Formula; Space group; Method; Result
Ti15Si6Sn4Bi6Sb2; P4/mmm, No. 123; ML-r2SCAN; absorption cross section per particle volume (C_abs/V) for a small sphere immersed in water, 400 to 700 nm 13.0 μm²/μm³
BeGa6CuSe3; C222, No. 21; ML-r2SCAN; largest site-resolved magnetic moment 0.176 Bohr magnetons